Surrogate-model predictions for real and hypothetical materials (not calculations).

Compound  Functional  Remark  Young's modulus [GPa]
amorphous Ta0.43Si0.36Ti0.21O2.21  ML-r²SCAN+rVV10  a learned potential made the glass  79
amorphous N45Co14Zr15Ti26  ML-r²SCAN  a learned potential made the glass; the modulus is about 15% above a fully relaxed glass's  179
amorphous silicon aluminum oxynitride (Al/(Si+Al) = 0.49, N/(N+O) = 0.37)  ML-r²SCAN+rVV10  a learned potential made the glass  163
a-Te–Ti–Al–O (22.3 at.% Te, 8.8 at.% Ti, 2.7 at.% Al and 66.2 at.% O)  ML-r²SCAN+rVV10  a learned potential made the glass  56
amorphous Ni0.84P0.16  ML-r²SCAN  a learned potential made the glass; the modulus is about 15% above a fully relaxed glass's  119
amorphous Si57Al31Ca12 oxynitride with 39% N  ML-r²SCAN+rVV10  a learned potential made the glass  141
amorphous Sb0.4Ge0.27Se0.19Te0.14  ML-r²SCAN+rVV10  a learned potential made the glass  30
amorphous Si42Mg42Hf16 oxide  ML-r²SCAN+rVV10  a learned potential made the glass  105